These calculated values have been blurred a little, so none is exact.

Question: For the complex formed by substitutional Al and substitutional Al in elemental silicon, what is the Eb for (Al_Si-Al_Si)²⁻ from Al_Si⁻ + Al_Si⁻ (energy cost of separating the pair) in approximate hybrid DFT (HSE06)? Answer: -0.9 eV.
If you need the band offset VBM(first layer) − VBM(second layer) for the GaSb0.9375As0.0625/AlSb heterojunction, coherently strained to (001)-oriented InP0.5625Sb0.4375, approximate HSE06+SOC gives 0.65 eV.
The approximate HSE06+SOC prediction for the n-SBH change of Al for Si in plane 2 (site 1, with 4 Si as neighbours) at a contact of amorphous Ti0.33Si0.67 on Si, sample 2 is 0.26 eV.
With exchange and correlation described by approximate r2SCAN (VASP, relaxed, k points: 4, spin orbit: False), the n-SBH change for substitutional Sn on Si site 1 (1 Ge and 3 Si neighbors) in layer 2 of the a-Ti0.50(Si,Ge)0.50/Si0.5Ge0.5 interface (sample 13) is 0.1 eV.
The approximate DFT (r2SCAN) value of the (0/-) thermodynamic transition level above the valence band edge for the complex formed by substitutional Al and substitutional N in cubic diamond (carbon) is 4.61 eV.
The impurity energy in bulk Si0.5Ge0.5 relative to bulk germanium obtained with approximate DFT (r2SCAN) for the Si0.5Ge0.5/Ge(001) interface containing Cu interstitials (1.55×10¹⁴ cm⁻²) (remark: another sort of site lies lower; the alloy is an ordered stand-in) is -0.53 eV.
